* TiSClF (space group Cmcm), (010) surface: ML-r2SCAN+rVV10 IP 6.8 eV
* Si2S3(110) surface (space group I4/mmm): ML-RPBE CO adsorption energy (RPBE) -0.1 eV
* Li2PdO2(001) (Immm) with a Ca3SnO(110) (Pm-3m) overlayer: ML-r2SCAN+rVV10 (remark: this method failed a lab check) work of separation (WoS) 1.2 J/m²
* a-Al–Si–Hf–O–N (38 at.% Al, 3.1 at.% Si, 3.1 at.% Hf, 29.1 at.% O and 26.8 at.% N): ML-r2SCAN+rVV10 (remark: a learned potential made the glass) E 194 GPa
* amorphous Si51Ni49 oxide: ML-r2SCAN+rVV10 (remark: a learned potential made the glass) E 75 GPa
* LaBi17Sc6O36 (space group P1): ML-DFT (r2SCAN) high-frequency dielectric constant ε∞ (r2SCAN) 5.4
* amorphous ZrO2 covered by Ti3Cu: ML-DFT (r2SCAN) (remark: a learned potential made the glass; this method failed a lab check) effective work function (EWF) 3.8 eV
* Mg3Co2Ni11Pt5 (space group C2221): ML-DFT (r2SCAN) bulk elastic modulus 187 GPa